| crystal | space group | theory | index of refraction n for 589 nm light |
|---|---|---|---|
| trigonal BaPbP<sub>2</sub>Se<sub>8</sub> | P-3 | ML-r2SCAN+rVV10 shifted to the HSE06 gap | 3.15 |
| CaLaAl3O7 | P-1 | ML-r2SCAN shifted to the HSE06 gap | 1.75 |
| orthorhombic C<sub>4</sub>H<sub>4</sub>Cl<sub>4</sub>O<sub>4</sub>Cu<sub>3</sub> | Pbcn | ML-r2SCAN+rVV10 shifted to the HSE06 gap | 1.85 |
| monoclinic Cs<sub>2</sub>HgS<sub>2</sub> | P2<sub>1</sub>/c | ML-r2SCAN+rVV10 shifted to the HSE06 gap | 2.09 |
| orthorhombic KCaAsO<sub>4</sub> | Cmcm | ML-r2SCAN shifted to the HSE06 gap | 1.68 |
| rhombohedral Ge<sub>3</sub>Bi<sub>2</sub>Te<sub>2</sub>S<sub>4</sub> | R-3m | ML-r2SCAN shifted to the HSE06 gap with spin–orbit coupling | 5.27 |
| Rb4AlAgGe2SbAu | Ibam | ML-r2SCAN+rVV10 shifted to the HSE06 gap | 3.82 |
| Cs2MgNb2S7 | P21 | ML-r2SCAN shifted to the HSE06 gap | 2.61 |
| tetragonal MgVO<sub>2</sub> | P4mm | ML-r2SCAN+U shifted to the HSE06 gap | 2.14 |
| tetragonal CsAgPo | P4/nmm | ML-r2SCAN+rVV10 shifted to the HSE06 gap | 3.07 |
| cubic Sr<sub>6</sub>PoO<sub>8</sub> | Fm-3m | ML-r2SCAN shifted to the HSE06 gap | 1.98 |
| trigonal K<sub>3</sub>IBr<sub>2</sub> | P-3m1 | ML-r2SCAN shifted to the HSE06 gap with spin–orbit coupling | 1.68 |